Predictions of a model fitted to DFT for real and hypothetical materials (not simulated directly):

ML-r²SCAN+rVV10 predicts that the La-Co-Zn-Bi compound La$_2$CoZnBi [#123] has a dip reflectance of 44.9 %.
ML-r2SCAN meta-GGA gives the Nb-Sn compound Nb$_5$Sn [#65] an elastic constant C$_{66}$ of 56.7 GPa.